Surrogate-model predictions

estimated r²SCAN+rVV10 gives Be (0001) [P6₃/mmc] grown on Hf₅Si₃ (0001) [P6₃/mcm] a work of interfacial separation of 3.14 J/m^2.
estimated r²SCAN+rVV10 predicts that NbB (111) with a Sr (111) overlayer (remark: this method has passed no lab check, and failed one on pairs that react) has a work of separation (WoS) of 2 J/m^2.
estimated r²SCAN+rVV10 predicts that Pm-3m TmAu(100) on Fd-3m Y2Ti2O7(100) (remark: this method failed a lab check: work of separation) has a work of interfacial separation of 2.13 J/m^2.
estimated r²SCAN+rVV10 predicts that Mg (101̄1) [P6₃/mmc] grown on InN (112̄0) [P6₃mc] (remark: this method failed a lab check: work of separation) has a work of interfacial separation of 1.83 J/m^2.
estimated r²SCAN+rVV10 predicts that P6/mmm LaGa2(10-11) on I4/mmm La2BiO2(101) has a work of interfacial separation of 1.47 J/m^2.
estimated r²SCAN+rVV10 predicts that TiAl (110) [P4/mmm] grown on Sb₂Se₃ (100) [Pnma] (remark: this method failed a lab check: work of separation) has a work of interfacial separation of 1.57 J/m^2.
estimated r²SCAN+rVV10 predicts that PbTiO₃ (100) [Pm3̄m] grown on MoS₂ (0001) [P6₃/mmc] has a work of interfacial separation of 0.78 J/m^2.
estimated r²SCAN+rVV10 predicts that Pt₃Te₄ (0001) [R3̄m] grown on InSe (0001) [P6̄m2] (remark: this method failed a lab check: work of separation) has a work of interfacial separation of 0.35 J/m^2.